According to ML-r2SCAN+rVV10 with HSE06 band edges, cubic TaIr3(100) on tetragonal BaTe2(101) (remark: this method failed a lab check) has an electron barrier of 1.07 eV.

At the ML-r2SCAN+rVV10 with HSE06 band edges level, cubic CoSi(110) on monoclinic NdCuS2(001) (remark: this method failed a lab check; 4f levels left out) shows an electron barrier of 0.93 eV.

According to ML-r2SCAN with hybrid band edges, a Si channel with an amorphous B0.9Sc0.1O1.5 dielectric (remark: a learned potential made the glass; this method failed a lab check) has an electron barrier of 3.35 eV.

According to ML-r²SCAN, CaAl2SnO6 (#148) has a formation energy of -2.87 eV/atom.